These calculated values have been blurred a little, so none is exact.

The table lists the approximate dielectric-dependent hybrid with spin–orbit coupling conduction-band offset (β-Al1.25In0.25Ga0.5O3 minus β-Al0.5Ga1.5O3) for β-Al0.5Ga1.5O3/β-Al1.25In0.25Ga0.5O3 on β-Al1.25In0.25Ga0.5O3(−201) as about 0.2 eV.
Within approximate HSE06 with spin–orbit coupling, the conduction-band offset (AlAs minus In0.1875Al0.6875Ga0.125As0.3125P0.6875) for In0.1875Al0.6875Ga0.125As0.3125P0.6875/AlAs on GaAs(001) comes to about 0.34 eV.
Density functional theory with approximate HSE06 with spin–orbit coupling puts the conduction-band offset (GaP0.125Sb0.875 minus GaAs0.0625Sb0.9375) for the interface of GaAsSb (Sb content 93.75%) with GaPSb (Sb content 87.5%), (001) orientation, at the in-plane lattice constant of GaSb at -0.04 eV.
Note that the approximate HSE06 with spin–orbit coupling conduction-band offset (In0.1875Al0.8125N minus In0.125Ga0.875N) for the interface of InGaN (In content 12.5%) with InAlN (In content 18.75%), (0001) orientation, at the in-plane lattice constant of GaN is 0.9 eV.
In this work, the conduction-band offset (Al0.1875Ga0.8125N minus GaN) for the interface of GaN with AlGaN (Al content 18.75%), (0001) orientation, at the in-plane lattice constant of ZnO at the approximate HSE06 with spin–orbit coupling level is 0.4 eV.
The approximate dielectric-dependent hybrid with spin–orbit coupling number for the conduction-band offset (LaAl0.25Ga0.75O3 minus SrGeO3) of the interface of SrGeO3 with LaAl0.25Ga0.75O3, (001) orientation, at the in-plane lattice constant of SrGeO3 (remark: this method failed a lab check: barrier for electrons) is 2.9 eV.
If approximate HSE06 with spin–orbit coupling is used for the interface of In0.0625Al0.4375Ga0.5N with GaN, (10−10) orientation, at the in-plane lattice constant of GaN, the resulting conduction-band offset (GaN minus In0.0625Al0.4375Ga0.5N) is -0.1 eV.
The approximate HSE06 with spin–orbit coupling number for the conduction-band offset (Si minus Si0.65625Ge0.34375) of the interface of SiGe (Ge content 34.375%) with Si, (110) orientation, at the in-plane lattice constant of Si is about -0.2 eV.
The conduction-band offset (AlAs0.1875P0.8125 minus Al0.8125Ga0.1875P) for Al0.8125Ga0.1875P/AlAs0.1875P0.8125 on GaP(001), according to approximate HSE06 with spin–orbit coupling, is about 0.0 eV.
